Rough figures, taken from calculations and perturbed at random

The Be_{Al}–C_{N} center in AlN was studied in approximate HSE06 hybrid DFT (remark: Be_Al–C_N(+4) may not be converged; C_N(+4) may not be converged), where its complex binding energy for (Be_{Al}–C_{N})^•••• formed from Be_{Al}^× + C_{N}^•••• (positive if bound) equals 3.61 eV.

The Lu_{Hf}–Ta_{Hf} center in baddeleyite-type HfO2 was studied in approximate HSE06 hybrid DFT, where its complex binding energy for (Lu_{Hf}–Ta_{Hf})^• formed from Lu_{Hf}^× + Ta_{Hf}^• (positive if bound) equals 0.44 eV.

Within approximate HSE06 hybrid DFT, the Ge_{Si}–Cr_{i} center in Si is found to have a complex binding energy for p-type limit, EF = Ev (positive if bound) of 0.07 eV.

Within approximate HSE06 hybrid DFT, the Al_{Zr}–N_{O} center in HfO4Zr (Pc, no. 7) (alloy in an ordered configuration) is found to have a complex binding energy for (Al_{Zr}–N_{O})′ formed from Al_{Zr}′ + N_{O}^× (positive if bound) of 0.11 eV.